Estimates for ideal, clean interfaces

Formula & Method & Remark & Interfacial work of separation [J m-2] \\
\hline
hexagonal Cd(0001)/4H SiC(0001)B stack & ML-predicted r²SCAN+rVV10 & this method failed a lab check: work of separation & 2.11 \\
cubic CoAl(100)/body-centered tetragonal In(101) stack & ML-predicted r²SCAN+rVV10 & - & 3.92 \\
tetragonal TaMoN(001)/trigonal Mg$_{3}$Nb$_{6}$O$_{11}$(01$\bar{1}$2) stack & ML-predicted r²SCAN+rVV10 & this method failed a lab check: work of separation & 2.07 \\
rhombohedral KDyS$_{2}$(10$\bar{1}$4)/orthorhombic BiInO$_{3}$(110) stack & ML-predicted r²SCAN+rVV10 & - & 0.86 \\
hexagonal MnSb(10$\bar{1}$0)/c-BN(110) stack & ML-predicted r²SCAN+rVV10 & this method failed a lab check: work of separation & 0.38 \\
Pnnm Pd2B(010) on I-43m Pd16S7(110) & ML-predicted r²SCAN+rVV10 & - & 3.07 \\
Fm-3m Pb(110) on R-3m Ca2PI(0001) & ML-predicted r²SCAN+rVV10 & this method failed a lab check: work of separation & 0.22 \\
hexagonal ScB$_{2}$(10$\bar{1}$1)/WC-type MoP(0001) stack & ML-predicted r²SCAN+rVV10 & - & 4.36 \\